# A fitted model's guesses for materials that may not exist (not first-principles results)

Fluorine substituting for tellurium in Ag$_2$CdSe$_2$SiTe$_2$ (space group C2) (under the most favorable growth conditions for the defect) was studied in ML-r2SCAN+rVV10 with HSE06 band edges (remark: further charges may be stable), where its formation energy E$_f$ of the defect with charge 0 for a Fermi level at the top of the valence band equals 2.02 eV.

Within ML-r2SCAN+rVV10 with HSE06 band edges, P on Sb's site in Ga2SbP (space group I-42d) (in the growth that favours it most) (remark: further charges may be stable) is found to have a formation energy E$_f$ of the defect with charge 0 for a Fermi level at the top of the valence band of 0.09 eV.

Within ML-r2SCAN+rVV10 with HSE06 band edges, hydrogen at an interstitial site in ordered Hg$_{0.5}$Cd$_{0.5}$S (space group Pmn2$_1$) (under the most favorable growth conditions for the defect) (remark: further charges may be stable) is found to have a formation energy E$_f$ of the defect with charge 0 for a Fermi level at the top of the valence band of 1.29 eV.

Cu on Ta's site in TlCu2TaSe4 (space group Ama2) (in the growth that favours it most) was studied in ML-r2SCAN+rVV10 with HSE06 band edges (remark: further charges may be stable), where its formation energy E$_f$ of the defect with charge 0 for a Fermi level at the top of the valence band equals 1.58 eV.

Lithium substituting for cadmium in CdMgP$_4$Si$_2$ (space group I-4) (under the most favorable growth conditions for the defect) was studied in ML-r2SCAN with HSE06 band edges (remark: further charges may be stable), where its formation energy E$_f$ of the defect with charge 0 for a Fermi level at the top of the valence band equals 1.45 eV.

Within ML-r2SCAN with HSE06 band edges, a sulfur-on-arsenic antisite defect in As$_3$In$_5$S$_3$ (space group Pmm2) (under the most favorable growth conditions for the defect) (remark: further charges may be stable) is found to have a formation energy E$_f$ of the defect with charge 0 for a Fermi level at the top of the valence band of 0.50 eV.

Within ML-r2SCAN with HSE06 band edges, sulfur substituting for fluorine in BaGaF$_5$ (barium gallium fluoride) (space group P2$_1$2$_1$2$_1$) (under the most favorable growth conditions for the defect) (remark: further charges may be stable) is found to have a formation energy E$_f$ of the defect with charge 0 for a Fermi level at the top of the valence band of 2.49 eV.

A tellurium-on-selenium antisite defect in Al$_2$SeTe$_2$ (space group P2$_1$/c) (under the most favorable growth conditions for the defect) was studied in ML-r2SCAN+rVV10 with HSE06 band edges (remark: further charges may be stable), where its formation energy E$_f$ of the defect with charge 0 for a Fermi level at the top of the valence band equals -0.09 eV.

Ag on In's site in CsYIn2Cl6 (space group R3) (in the growth that favours it most) was studied in ML-r2SCAN+rVV10 with HSE06 band edges (remark: further charges may be stable), where its formation energy E$_f$ of the defect with charge 0 for a Fermi level at the top of the valence band equals 0.35 eV.

Bismuth substituting for arsenic in CdIn$_2$SnAs$_4$ (cadmium indium tin arsenide) (space group I-42m) (under the most favorable growth conditions for the defect) was studied in ML-r2SCAN+rVV10 with HSE06 band edges (remark: further charges may be stable), where its formation energy E$_f$ of the defect with charge 0 for a Fermi level at the top of the valence band equals 0.56 eV.

Cobalt substituting for sulfur in Na$_{14}$Mg$_2$S$_9$ (sodium magnesium sulfide) (space group P-3) (under the most favorable growth conditions for the defect) was studied in ML-r2SCAN with HSE06 band edges (remark: further charges may be stable), where its formation energy E$_f$ of the defect with charge 0 for a Fermi level at the top of the valence band equals 1.94 eV.

Within ML-r2SCAN with HSE06 band edges, a sulfur-on-beryllium antisite defect in Zn$_3$Be$_{10}$S$_{13}$ (zinc beryllium sulfide) (space group P6$_3$) (under the most favorable growth conditions for the defect) (remark: further charges may be stable) is found to have a formation energy E$_f$ of the defect with charge 0 for a Fermi level at the top of the valence band of 2.76 eV.

Aluminum substituting for tantalum in Cs$_2$KTaTe$_4$ (cesium potassium tantalum telluride) (space group Pc) (under the most favorable growth conditions for the defect) was studied in ML-r2SCAN+rVV10 with HSE06 band edges (remark: further charges may be stable), where its formation energy E$_f$ of the defect with charge 0 for a Fermi level at the top of the valence band equals 0.84 eV.

Within ML-r2SCAN+rVV10 with HSE06 band edges, Se on Te's site in LiGa3Te2As2 (space group P21/m) (in the growth that favours it most) (remark: further charges may be stable) is found to have a formation energy E$_f$ of the defect with charge 0 for a Fermi level at the top of the valence band of 0.04 eV.

Within ML-r2SCAN with HSE06 band edges, strontium substituting for rubidium in RbCu$_2$VS$_4$ (rubidium copper vanadium sulfide) (space group Ama2) (under the most favorable growth conditions for the defect) (remark: further charges may be stable) is found to have a formation energy E$_f$ of the defect with charge 0 for a Fermi level at the top of the valence band of 0.71 eV.

Ga on Ta's site in GaTaO4 (space group P2/c) (in the growth that favours it most) was studied in ML-r2SCAN with HSE06 band edges (remark: further charges may be stable), where its formation energy E$_f$ of the defect with charge 0 for a Fermi level at the top of the valence band equals 3.63 eV.

A zirconium interstitial in GeO$_4$Zr (space group I4$_1$/amd) (under the most favorable growth conditions for the defect) was studied in ML-r2SCAN with HSE06 band edges (remark: further charges may be stable), where its formation energy E$_f$ of the defect with charge 0 for a Fermi level at the top of the valence band equals 7.41 eV.

Tungsten substituting for antimony in ordered In$_{0.5}$Al$_{0.5}$Sb (space group P-4m2) (under the most favorable growth conditions for the defect) was studied in ML-r2SCAN+rVV10 with HSE06 band edges (remark: further charges may be stable), where its formation energy E$_f$ of the defect with charge 0 for a Fermi level at the top of the valence band equals 3.11 eV.

Within ML-r2SCAN+rVV10 with HSE06 band edges, vanadium substituting for magnesium in Sr$_2$MgBiSb (strontium magnesium bismuth antimonide) (space group Cmc2$_1$) (under the most favorable growth conditions for the defect) (remark: further charges may be stable) is found to have a formation energy E$_f$ of the defect with charge 0 for a Fermi level at the top of the valence band of 0.96 eV.

Within ML-r2SCAN with HSE06 band edges, a potassium-on-copper antisite defect in CuKSe$_2$ (copper potassium selenide) (space group I-42d) (under the most favorable growth conditions for the defect) (remark: further charges may be stable) is found to have a formation energy E$_f$ of the defect with charge 0 for a Fermi level at the top of the valence band of 1.45 eV.

Al on Sn's site in HfSnS3 (space group Pnma) (in the growth that favours it most) was studied in ML-r2SCAN+rVV10 with HSE06 band edges (remark: further charges may be stable), where its formation energy E$_f$ of the defect with charge 0 for a Fermi level at the top of the valence band equals 1.78 eV.

Within ML-r2SCAN+rVV10 with HSE06 band edges, an antimony vacancy in PSbZn (space group C2) (under the most favorable growth conditions for the defect) (remark: further charges may be stable) is found to have a formation energy E$_f$ of the defect with charge 0 for a Fermi level at the top of the valence band of 1.97 eV.

Within ML-r2SCAN with HSE06 band edges, Cd on Zn's site in CdZnGe2As4 (space group I-4) (in the growth that favours it most) (remark: further charges may be stable) is found to have a formation energy E$_f$ of the defect with charge 0 for a Fermi level at the top of the valence band of 0.00 eV.

Phosphorus substituting for silicon in orthorhombic Ru$_2$Si$_3$ (under the most favorable growth conditions for the defect) was studied in ML-r2SCAN with HSE06 band edges (remark: further charges may be stable), where its formation energy E$_f$ of the defect with charge 0 for a Fermi level at the top of the valence band equals 0.98 eV.

Ag vacancy in Ag2BeSiS4 (space group Pc) (in the growth that favours it most) was studied in ML-r2SCAN with HSE06 band edges (remark: further charges may be stable), where its formation energy E$_f$ of the defect with charge 0 for a Fermi level at the top of the valence band equals 1.18 eV.

Within ML-r2SCAN with HSE06 band edges, aluminum substituting for magnesium in B$_2$MgO$_5$Sr (space group P2$_1$/c) (under the most favorable growth conditions for the defect) (remark: further charges may be stable) is found to have a formation energy E$_f$ of the defect with charge 0 for a Fermi level at the top of the valence band of 2.28 eV.

Within ML-r2SCAN with HSE06 band edges, Ge on Pd's site in PdGeO4 (space group Cmmm) (in the growth that favours it most) (remark: further charges may be stable) is found to have a formation energy E$_f$ of the defect with charge 0 for a Fermi level at the top of the valence band of 0.17 eV.

Within ML-r2SCAN with HSE06 band edges, hydrogen at an interstitial site in K$_7$TaO$_6$ (potassium tantalum oxide) (space group R3) (under the most favorable growth conditions for the defect) (remark: further charges may be stable) is found to have a formation energy E$_f$ of the defect with charge 0 for a Fermi level at the top of the valence band of 1.64 eV.

Within ML-r2SCAN+rVV10 with HSE06 band edges, zirconium substituting for bismuth in BiScTe$_3$ (bismuth scandium telluride) (space group R3m) (under the most favorable growth conditions for the defect) (remark: further charges may be stable) is found to have a formation energy E$_f$ of the defect with charge 0 for a Fermi level at the top of the valence band of 0.99 eV.

Within ML-r2SCAN with HSE06 band edges, oxygen substituting for sulfur in AgZn$_2$InS$_4$ (silver zinc indium sulfide) (space group I-42m) (under the most favorable growth conditions for the defect) (remark: further charges may be stable) is found to have a formation energy E$_f$ of the defect with charge 0 for a Fermi level at the top of the valence band of 0.89 eV.

Nickel substituting for aluminum in ordered Ga$_{0.75}$Al$_{0.25}$Sb (space group P-43m) (under the most favorable growth conditions for the defect) was studied in ML-r2SCAN+rVV10 with HSE06 band edges (remark: further charges may be stable), where its formation energy E$_f$ of the defect with charge 0 for a Fermi level at the top of the valence band equals 2.00 eV.

Within ML-r2SCAN with HSE06 band edges, hydrogen at an interstitial site in InPS$_4$ (space group I-4) (under the most favorable growth conditions for the defect) (remark: further charges may be stable) is found to have a formation energy E$_f$ of the defect with charge 0 for a Fermi level at the top of the valence band of 1.96 eV.